Properties predicted by machine learning (not calculations).

Ba2NiZn6Al in F-43m by ML-DFT-r2SCAN -> bulk modulus (K) 53 GPa
Se₁₂H₁₆S₆O₁₀ in P-1 by ML-r2SCAN+rVV10 shifted to the HSE06 gap -> predicted absorption threshold measured from the band-gap energy 0.088 eV